Values estimated by a neural network for materials that may not exist (not simulated directly)

MnNbTe3 (P2_1/m) was studied in ML-r2SCAN+rVV10, where its spin polarisation of current equals 19 %.
Ca3Mg2Co5CuO15 (Cmc21) was studied in ML-r2SCAN+U, where its spin polarisation of current equals -42 %.
Ba7U3Ga12Ni15 (P-3m1) was studied in ML-DFT (r2SCAN), where its spin polarisation of current equals -16 %.
Mg5Zr4Mo6Ru2 (P63/mmc) was studied in ML-DFT (r2SCAN), where its spin polarisation of current equals 2 %.
Within ML-DFT (r2SCAN), VRh5Cr4 (P4/mmm) is found to have a spin polarisation of current of 3 %.
Within ML-DFT (r2SCAN), Sc2RuSi3 (P6_3/mmc) is found to have a spin polarisation of current of 7 %.
Within ML-DFT (r2SCAN), Ti2MnNb5P6Rh (Pn-3) is found to have a spin polarisation of current of -10 %.
Ti3Ru4Sb (R-3m) was studied in ML-DFT (r2SCAN), where its spin polarisation of current equals 71 %.